Properties predicted by machine learning for materials that may not exist (not calculations)

At the ML-r²SCAN level, the neutral Al vacancy in ordered Ga0.2Al0.8P (space group Cmc2_1) (Al-rich limit) shows a defect formation energy of 5.42 eV. At the ML-r²SCAN level, Th2TcSc3 (space group P63/mmc) shows an energy of formation of -0.09 eV per atom. According to ML-HSE, In2SiO5 (space group Pnnm) has a static permittivity of 7.5. According to ML-r²SCAN, Cs2TiP2 (space group Ibam) has a shear modulus of 8.7 GPa.